Surrogate-model predictions

| Crystal | Case | Theory | Binding energy (isolated defects minus complex) for Fermi energy at mid-gap [eV] |
|---|---|---|---|
| GaAs | defect pair of F incorporated on the As sublattice and B incorporated on the Ga sublattice | estimated DFT-HSE06 | 0.35 |